Crystal; Functional; Remark; DC dielectric constant
amorphous Zn56Mg21Sn14Ga9 oxide; ML-DFT (r2SCAN); a learned potential made the glass; 12.6
amorphous Zr86Ta14 oxide; ML-DFT (r2SCAN); a learned potential made the glass; 23.7